Estimates for ideal, clean interfaces

- Pm$\bar{3}$n V$_{3}$Sn (100)/Im$\bar{3}$m W (100) junction: ML-r2SCAN+rVV10 ideal work of separation 5.7 J m-2
- I4/m Ti$_{5}$Se$_{4}$ (110)/Cccm SrGa$_{2}$Te$_{4}$ (010) junction: ML-r2SCAN+rVV10 (remark: this method failed a lab check: work of separation) ideal work of separation 0.5 J m-2
- Pm-3n Mo3Si(100) on P21 HfZrO4(001) [ferroelectric hafnia (100)]: ML-r2SCAN+rVV10 (remark: this method failed a lab check: work of separation) ideal work of separation 2.1 J m-2
- P-3m1 MgCl2(0001) on R-3c RhF3(0001): ML-r2SCAN+rVV10 ideal work of separation 0.3 J m-2
- P6/mmm ScB2(10-11) on Pnnm NiSb2(010): ML-r2SCAN+rVV10 ideal work of separation 1.6 J m-2
- P4/mmm K2PdCl4(111) on P63mc AlN(10-10): ML-r2SCAN+rVV10 ideal work of separation 0.6 J m-2
- Fm$\bar{3}$m Pb (110)/Pm$\bar{3}$m Ti$_{3}$InN (110) junction: ML-r2SCAN+rVV10 ideal work of separation 2.5 J m-2
- Pm$\bar{3}$m MgAg (100)/Fm$\bar{3}$m YSe (100) junction: ML-r2SCAN+rVV10 ideal work of separation 1 J m-2
- Pnma PdSi(011) on Pmc21 InGaN2(010) [wurtzite (10-10)]: ML-r2SCAN+rVV10 (remark: this method failed a lab check: work of separation) ideal work of separation 3.3 J m-2
- P$\bar{6}$m2 NbN (10$\bar{1}$2)/Fd$\bar{3}$m PrMg$_{2}$ (110) junction: ML-r2SCAN+rVV10 ideal work of separation 3.4 J m-2
- P6$_{3}$/mcm Ta$_{5}$N$_{6}$ (0001)/P4/mmm FeNi (101) junction: ML-r2SCAN+rVV10 ideal work of separation 3.1 J m-2
- Fd$\bar{3}$m Bi$_{2}$Ir$_{2}$O$_{7}$ (110)/Pm$\bar{3}$m BaMoO$_{3}$ (110) junction: ML-r2SCAN+rVV10 ideal work of separation 3 J m-2
- Pm$\bar{3}$m CoAl (110)/Pm$\bar{3}$m ScRh$_{3}$ (110) junction: ML-r2SCAN+rVV10 ideal work of separation 4.6 J m-2
- P4/mmm CuAu (001)/P$\bar{3}$m1 Ti$_{2}$O (0001) junction: ML-r2SCAN+rVV10 ideal work of separation 4 J m-2
- Pm$\bar{3}$m Ti$_{3}$InN (110)/P4/mmm CoPt (001) junction: ML-r2SCAN+rVV10 ideal work of separation 5.1 J m-2
- Im$\bar{3}$m W (100)/Pm$\bar{3}$m SrZrO$_{3}$ (100) junction: ML-r2SCAN+rVV10 (remark: this method failed a lab check: work of separation) ideal work of separation 2.3 J m-2
- I4/mmm La$_{2}$BiO$_{2}$ (103)/Fm$\bar{3}$m Be$_{2}$C (111) junction: ML-r2SCAN+rVV10 (remark: this method failed a lab check: work of separation) ideal work of separation 0.9 J m-2
- Fd-3m PrPt2(100) on Fm-3m CaS(100): ML-r2SCAN+rVV10 (remark: this method failed a lab check: work of separation) ideal work of separation 1.2 J m-2
- C2/c Cu$_{6}$Sn$_{5}$ (001)/Fm$\bar{3}$m Au (110) junction: ML-r2SCAN+rVV10 ideal work of separation 2.3 J m-2
- R-3c Ni3C(11-23) on I4/mcm Nb5Si3(101): ML-r2SCAN+rVV10 ideal work of separation 4.2 J m-2
- Pm$\bar{3}$m NiAl (110)/I4/mmm Sr$_{2}$ZnN$_{2}$ (001) junction: ML-r2SCAN+rVV10 (remark: this method failed a lab check: work of separation) ideal work of separation 1 J m-2
- interface between TiAl (101) and YVO$_{4}$ (110): ML-r2SCAN+rVV10 (remark: this method failed a lab check: a work of adhesion's change between two substrates) ideal work of separation 1.7 J m-2
- Fm-3m Ca(111) on Cmcm BaPd(010): ML-r2SCAN+rVV10 ideal work of separation 0.9 J m-2
- P6/mmm AlB$_{2}$ (10$\bar{1}$1)/Cmce Ba$_{2}$PdF$_{6}$ (100) junction: ML-r2SCAN+rVV10 (remark: this method failed a lab check: work of separation) ideal work of separation 1.5 J m-2
- Fm-3m Cu(111) on Cc Cu2SnS3(010): ML-r2SCAN+rVV10 (remark: this method failed a lab check: work of separation) ideal work of separation 1.7 J m-2
- P4/mmm NbIr(101) on P-3m1 SnSe2(0001): ML-r2SCAN+rVV10 (remark: this method failed a lab check: work of separation) ideal work of separation 2.9 J m-2
- I4/mcm Ta5Ge3(110) on Cmcm VB(001): ML-r2SCAN+rVV10 ideal work of separation 4.8 J m-2
- Pnma CoB (001)/Pmmn Cu$_{3}$Ge (001) junction: ML-r2SCAN+rVV10 ideal work of separation 3.3 J m-2
- Fd-3m Si(111) on C2/c GdNbO4(110): ML-r2SCAN+rVV10 ideal work of separation 1.5 J m-2
- interface between Ca (111) and LaInO$_{3}$ (010): ML-r2SCAN+rVV10 (remark: this method failed a lab check: a work of adhesion's change between two substrates) ideal work of separation 3.5 J m-2
- P$\bar{3}$m1 CaMg$_{2}$N$_{2}$ (0001)/I$\bar{4}$2d MgSiAs$_{2}$ (100) junction: ML-r2SCAN+rVV10 ideal work of separation 1.5 J m-2
- Fm$\bar{3}$m Ag (100)/R$\bar{3}$m KDyS$_{2}$ (0001) junction: ML-r2SCAN+rVV10 (remark: this method failed a lab check: work of separation) ideal work of separation 0.3 J m-2